Estimates, from a fitted model

Columns: ML-estimated index n; ML-estimated total thermal conductivity [W/(m K)]; ML-estimated band gap [electron-volts]; ML-estimated static dielectric constant; ML-estimated rigidity modulus [GPa]
P2₁/c NaBiTe₂O₈: 2.07 2.0 2.9 19.1 47.3
Zn2Sn7O16: 2.01 7.4 3.7 12.4 79
CaSb4Ni2BrF25: 1.43 1.5 4.1 4.36 14.3
Ca2PbSe4: 2.87 0.9 1.3 19.4 20.2
RbLiSeO₄: 1.52 1.4 5.4 5.7 14.1